Estimates, from a fitted model

Table. ML-estimated lattice constant [nm].
TiRb<sub>2</sub>F<sub>6</sub> (space group P-3m1, No. 164) | 0.6116
Rb<sub>2</sub>Pb<sub>2</sub>Br<sub>3</sub>Cl<sub>3</sub> (space group Pm-3m, No. 221) | 0.5585
LaGa<sub>1.1</sub>Si<sub>0.9</sub> (space group I4<sub>1</sub>/amd, No. 141) | 0.4269
Sn<sub>2</sub>InCl<sub>5</sub> (space group I4/mcm, No. 140) | 0.887
Co<sub>4</sub>LuNa<sub>3</sub>O<sub>12</sub> (space group Im-3, No. 204) | 0.812
Cu3Sb0.75Sn0.25S4 (space group I-42m) | 0.5675
KFeAu3C6N6 (space group P312) | 0.658
Mg<sub>2</sub>Ca<sub>3</sub>Ge<sub>13</sub> (space group R-3m, No. 166) | 0.771
Rb<sub>3</sub>B<sub>6</sub>ClO<sub>10</sub> (space group R3m, No. 160) | 1.078
NbAl<sub>1.73</sub>Cu<sub>0.27</sub> (space group P6<sub>3</sub>/mmc, No. 194) | 0.5668
Cu<sub>4</sub>Si<sub>4</sub>Cl<sub>5</sub> (space group I4/m, No. 87) | 0.675
NiZnGe<sub>4</sub>O<sub>10</sub> (space group P4/ncc, No. 130) | 0.692
SnPr (space group Pm-3m, No. 221) | 0.4354
Lu<sub>0.4</sub>Ho<sub>0.6</sub>VO<sub>4</sub> (space group I4<sub>1</sub>/amd, No. 141) | 0.715
Be<sub>4</sub>Li<sub>0.05</sub>Na<sub>0.95</sub>O<sub>7</sub>Sb (space group P6<sub>3</sub>mc, No. 186) | 0.5888
NiMgDy (space group P-62m, No. 189) | 0.740
ScTm0.9Co0.1Sb (space group F-43m) | 0.840
Ru<sub>0.9</sub>Re<sub>0.1</sub> (space group Im-3m, No. 229) | 0.5446
Al<sub>8.35</sub>Co<sub>21.65</sub>Cu<sub>9.6</sub>Ru<sub>20.4</sub>Ni<sub>40</sub> (space group Fm-3m, No. 225) | 0.3774
Ba13Si6Cu8As22 (space group I-42m) | 0.701
PrMn₆Ge₆ (space group P6/mmm, No. 191) | 0.5365
SrMnGe<sub>0.95</sub>Si<sub>0.05</sub> (space group P4/nmm, No. 129) | 0.4419
W<sub>0.2</sub>Mo<sub>0.8</sub>Ge<sub>2</sub> (space group P6<sub>3</sub>/mmc, No. 194) | 0.3986
Ga<sub>2</sub>ErS<sub>4</sub>Br (space group P4/mmm, No. 123) | 0.693